At the ML-DFT (r2SCAN) level, La₂RhIrP₂O₂ (P4̄m2) shows a second-order elastic constant C11 of 221 GPa.